Estimated by a model fitted to DFT

estimated DFT-HSE06 gives a Sc(Hf)-B(Hf) pair in hafnium zirconate (HfZrO4) (Pc) (an ordered alloy) a binding energy (positive if they attract) (Fermi level at the host's own trapped hole's level) of 0.79 eV.

estimated DFT-HSE06 predicts that a K(i)-La(Hf) pair in m-hafnium dioxide has a binding energy (positive if they attract) (Fermi level at mid-gap) of 0.39 eV.

ML-DFT-HSE06 gives a F(i)-Zn(Si) pair in quartz (silicon dioxide) (P3_221) a binding energy (positive if they attract) (Fermi level at mid-gap) of -1.02 eV.

ML-DFT-HSE06 gives an In(Ga)-Hf(Ga) pair in wurtzite gallium(III) nitride (P6_3mc) a binding energy (positive if they attract) (Hf_Ga(+1) + In_Ga(0) → Hf_Ga–In_Ga(+1)) of 0.02 eV.

ML-DFT-HSE06 gives a Mg(Al)-As(O) pair in α-aluminium oxide a binding energy (positive if they attract) (As_O(-1) + Mg_Al(-1) → As_O–Mg_Al(-2)) of -0.65 eV.

surrogate DFT-HSE06 predicts that a Re(Zn)-N(O) pair in wurtzite zinc(II) oxide has a binding energy (positive if they attract) (N_O(-1) + Re_Zn(+2) → N_O–Re_Zn(+1)) of 1.75 eV.

ML-predicted DFT-HSE06 gives a Cr(i)-Ca(Zr) pair in monoclinic zirconium oxide a binding energy (positive if they attract) (Ca_Zr(-2) + Cr_i(+3) → Ca_Zr–Cr_i(+1)) of 1.83 eV.

ML-predicted DFT-HSE06 gives a Mn(In)-La(In) pair in CuAu-I ordered InGaAs2 (P-4m2) (an ordered alloy) a binding energy (positive if they attract) (Fermi level at the valence band's top) of 0.13 eV.

ML-estimated DFT-HSE06 gives a W(Ge)-B(Ge) pair in diamond-cubic germanium a binding energy (positive if they attract) (B_Ge(-1) + W_Ge(+1) → B_Ge–W_Ge(0)) of 0.23 eV.

ML-estimated DFT-HSE06 predicts that interstitial Cr next to interstitial Cr in diamond cubic Si (Fd-3m) has a binding energy (positive if they attract) (Cr_i(+1) + Cr_i(+1) → Cr_i–Cr_i(+2)) of 0.21 eV.

estimated DFT-HSE06 gives Be on Ga's site next to Sc on In's site in InGaZnO4 (P2/m) (an ordered alloy) a binding energy (positive if they attract) (Be_Ga(-1) + Sc_In(0) → Be_Ga–Sc_In(-1)) of 0.01 eV.

ML-predicted DFT-HSE06 gives a W(In)-Li(In) pair in zinc-blende indium(III) phosphide (F-43m) a binding energy (positive if they attract) (Li_In(-2) + W_In(+3) → Li_In–W_In(+1)) of 1.7 eV.

surrogate DFT-HSE06 predicts that I on N's site next to Li on Si's site in beta-Si3N4 (P63/m) has a binding energy (positive if they attract) (I_N(+1) + Li_Si(-3) → I_N–Li_Si(-2)) of 3.49 eV.

estimated DFT-HSE06 gives a Sn(Al)-Hf(Al) pair in 2H-aluminium nitride a binding energy (positive if they attract) (Hf_Al(0) + Sn_Al(-1) → Hf_Al–Sn_Al(-1)) of 1.21 eV.

ML-predicted DFT-HSE06 gives In on Ge's site next to interstitial K in zinc-blende SiGe (F-43m) (an ordered alloy) a binding energy (positive if they attract) (In_Ge(-1) + K_i(+1) → In_Ge–K_i(0)) of 0.51 eV.

estimated DFT-HSE06 gives a Cl(O)-Al(La) pair in A-lanthanum(III) oxide a binding energy (positive if they attract) (Al_La(-1) + Cl_O(0) → Al_La–Cl_O(-1)) of 0.91 eV.